Estimates, from a fitted model

Columns: ML-estimated band gap [eV]; ML-estimated incompressibility [GPa]; ML-estimated shear modulus [gigapascals]; ML-estimated linear thermal expansion coefficient [10⁻⁶/K]
LiNb0.89Ta0.11O3 = 3.86 122 64 14.0
Ba3ZrS7 [Imm2] = 2.31 44.4 19.5 14.4
RbAg6AsSe5 = 1.19 34.3 11.0 23.5
Sr2Bi4As2PdO14 = 2.04 62 27.8 11.1
PdSeS3 = 1.57 17.9 10.7 16.1
Cs0.8NaRb0.2Se = 2.77 19.8 10.1 32.3
LaBaSeN [P4/nmm] = 1.95 56 27.3 11.4
La2Te0.15Se2.85 = 1.82 65 29.9 13.8